These calculated values have been blurred a little, so none is exact

Task: estimate the approximate HSE06 result for C occupying one Ge site directly beside Sn occupying one Ge site in diamond-cubic Ge in Fd-3m.
Answer: complex binding energy, C_Ge(0) + Sn_Ge(0) → C_Ge–Sn_Ge(0) 0.55 eV

Task: estimate the approximate HSE06 result for a complex of Ga replacing a Si atom and N in place of one Si atom in silicon.
Answer: binding energy (positive if they attract) (Fermi level at mid-gap) 0.99 eV

Task: estimate the approximate HSE06 result for Si on Al's site next to a vacancy of O in θ-Al2O3 (remark: Si_Al–v_O(+3) has rearranged away from the named sites).
Answer: binding energy of the +3 complex -0.84 eV

Q: What does approximate HSE06 give for Au_i carrying total charge +3 in monoclinic HfO2?
A: The kinetic barrier to long-range diffusion (in all three dimensions) is 3.68 eV.

Q: What does approximate HSE06 give for substitutional Ga on the Si site next to S substituting for O in α-quartz SiO2?
A: The binding energy of the complex formed via Ga_Si(-1) + S_O(0) → Ga_Si–S_O(-1) is 0.71 eV.

Q: What does approximate HSE06 give for substitutional calcium on the yttrium sublattice next to a nitrogen atom occupying an oxygen site in C-type Y2O3?
A: The binding energy for Ca_Y(-1) + N_O(+4) → Ca_Y–N_O(+3) is 1.84 eV.

Q: What does approximate HSE06 give for a complex of an arsenic atom occupying a nitrogen site and phosphorus on the nitrogen site in wurtzite GaN in P63mc?
A: The binding energy (positive if they attract) (As_N(0) + P_N(0) → As_N–P_N(0)) is 0.21 eV.

Q: What does approximate HSE06 give for a complex of Ge at a Zr site and Si in place of one Zr atom in monoclinic ZrO2?
A: The +1/0 level, VBM-referenced is 0.89 eV.